Rough figures, taken from calculations and perturbed at random

crystal & system & functional & remark & defect-pair binding energy for C_Si(0) + Cu_i(0) + e⁻ → C_Si–Cu_i(-1) [eV] \\
\hline
diamond cubic Si & C_Si-Cu_i complex & approximate HSE06 & the host may rearrange around C_Si–Cu_i(-1) & 0.41 \\